Surrogate-model predictions

At the ML-predicted r2SCAN+rVV10 level, I4/mcm Fe2B(001) on Fm-3m Th(110) shows a work of separation of 3.93 J/m2. At the ML-predicted r2SCAN+rVV10 level, a film of monoclinic Bi2In4S9(100) on tetragonal BaTiO3(110) shows a work of separation of 0.77 J/m2. According to ML-predicted r2SCAN+rVV10, a film of hexagonal Nb3Se4(10-10) on cubic ThO2(111) (remark: this method failed a lab check: work of separation) has a work of separation of 0.99 J/m2. According to ML-predicted r2SCAN+rVV10, a film of tetragonal Ta2Se(001) on tetragonal TaRu(110) has a work of separation of 1.52 J/m2. At the ML-predicted r2SCAN+rVV10 level, a film of hexagonal TiB2(10-12) on orthorhombic RbO(011) (remark: this method failed a lab check: work of separation) shows a work of separation of 0.61 J/m2. According to ML-predicted r2SCAN+rVV10, a film of tetragonal Ti4O5(100) on rhombohedral Bi(01-15) has a work of separation of 1.09 J/m2. According to ML-predicted r2SCAN+rVV10, a film of cubic Ag(110) on cubic Rb2S(110) (remark: this method failed a lab check: work of separation) has a work of separation of 0.63 J/m2. At the ML-predicted r2SCAN+rVV10 level, Ce(111) on N-ended Ti3AlN(001) (antiperovskite structure) (remark: this method has passed no lab check, and failed one on pairs that react) shows a work of separation of 2.48 J/m2. At the ML-predicted r2SCAN+rVV10 level, F-43m CdS(111)A on R-3m RbHoSe2(0001) shows a work of separation of 0.3 J/m2. At the ML-predicted r2SCAN+rVV10 level, Os(0001) on TiSi2(010) (C49 structure) (remark: this method has passed no lab check, and failed one on pairs that react) shows a work of separation of 4.54 J/m2. At the ML-predicted r2SCAN+rVV10 level, a film of orthorhombic Te2SO7(010) on tetragonal CuInTe2(001) shows a work of separation of 0.36 J/m2. According to ML-predicted r2SCAN+rVV10, a film of tetragonal RuO2(110) on orthorhombic NiB(110) has a work of separation of 2.12 J/m2.